Surrogate-model predictions

Task: estimate the surrogate r2SCAN+rVV10 result for P42/mnm RuO2(101) on P63/mmc Sr(0001).
Answer: work of separation 2.88 J/m²

Task: estimate the surrogate r2SCAN+rVV10 result for La(111) on top of sinoite-structured Si₂N₂O(010) (remark: this method failed its lab check).
Answer: work of separation 2.61 J/m²

Q: What does surrogate r2SCAN+rVV10 give for orthorhombic GeSe(100) with a corundum-type Mg₄Nb₂O₉(0001) overlayer?
A: The work of separation is 0.56 J/m².

Task: estimate the surrogate r2SCAN+rVV10 result for orthorhombic Hf₃AlN(001) with a TaN(101̄0) (P6̄2m) overlayer.
Answer: work of separation 4.22 J/m²